Machine-learning estimates for materials that may not exist (not first-principles results).

With ML-DFT (r2SCAN), we obtain for the (100) surface of PtSbSe in P213 a r²SCAN adsorption energy of OH of 0.32 eV.
With ML-DFT (r2SCAN), we obtain for the (101) surface of CoIrSi4 in P4/mmm, no. 123 a DFT-r2SCAN adsorption energy of atomic nitrogen of 0.23 eV.
With an ML model of the study of adsorption in HSE06+D4 (starting from r2SCAN's structures), we obtain for the (102) surface of BaAg2SiSe4 in I-42m, no. 121 an energy change on hydrogen adsorption using the HSE06 hybrid functional with Grimme's D4 dispersion of 0.48 eV.
Calculations on the (100) surface of TaNb6Ga in Pm-3 with ML-BEEF-vdW, on RPBE's structures yield a BEEF-vdW-computed energy of adsorption for CO of -2.51 eV.
Calculations on the (001) surface of BaMg2Ge2 in I4/mmm, no. 139 with ML-RPBE yield a RPBE adsorption energy of COOH of -0.96 eV.
With an ML model of the study of adsorption in HSE06+D4 (starting from r2SCAN+rVV10's structures), we obtain for the (001) surface of CaP7 in P21/c an energy change on oxygen adsorption using the HSE06 hybrid functional with Grimme's D4 dispersion of -0.50 eV.
Calculations on the (11-20) surface of Hf3Be3V7GeB3 in P-6m2 with an ML model of the study of adsorption in HSE06 (starting from r2SCAN's structures) yield an adsorption energy E_ads of N at the HSE06 level of -2.88 eV.
With an ML model of the study of adsorption in HSE06+D4 (starting from r2SCAN's structures), we obtain for the (112) surface of ScAl2GaAs4 in P-4m2, no. 115 an energy change on sulfur adsorption using the HSE06 hybrid functional with Grimme's D4 dispersion of -0.86 eV.
Calculations on the (100) surface of BaSi2 in I41/amd with ML-BEEF-vdW, on RPBE's structures yield a BEEF-vdW hydrogen adsorption energy E_ads of -0.17 eV.
Calculations on the (101) surface of Sc6RhZn3 in P2_1/m, no. 11 with ML-BEEF-vdW, on RPBE's structures yield a BEEF-vdW chlorine adsorption energy E_ads of -2.95 eV.
With an ML model of the study of adsorption in HSE06+D4 (starting from r2SCAN's structures), we obtain for the (001) surface of PbAmO in P4/nmm, no. 129 a ΔE_ads(OH) at the HSE06-D4 level of -0.46 eV.
With ML-RPBE, we obtain for the (100) surface of ScSi64 in P-43m, no. 215 an adsorption energy of atomic nitrogen at the GGA-RPBE level of -0.59 eV.
Calculations on the (102) surface of V6MoRu in Amm2 with ML-RPBE yield an adsorption energy of atomic hydrogen at the GGA-RPBE level of -0.84 eV.
With ML-DFT (r2SCAN), we obtain for the (001) surface of La3ZrN4 in P-1, no. 2 a DFT-r2SCAN adsorption energy of atomic hydrogen of -0.67 eV.
With ML-DFT (r2SCAN), we obtain for the (010) surface of MgAg3ZnAl in Cmcm, no. 63 a DFT-r2SCAN adsorption energy of atomic hydrogen of 0.10 eV.
With ML-BEEF-vdW, on RPBE's structures, we obtain for the (10-14) surface of Zr4O in R-3m, no. 166 a BEEF-vdW sulfur adsorption energy E_ads of -3.85 eV.